Formula & Theory & Remark & Separation work [J m⁻²] \\
\hline
bilayer TaOCl2 & ML-r²SCAN+rVV10 & this method failed a lab check & 0.227 \\
Ni$_2$PS$_2$ homobilayer & ML-r²SCAN+rVV10 & this method failed a lab check & 0.382 \\
ScSnI homobilayer & ML-r²SCAN+rVV10 & this method failed a lab check & 0.280 \\
Zr$_2$AsS$_2$ homobilayer & ML-r²SCAN+rVV10 & this method failed a lab check & 0.330 \\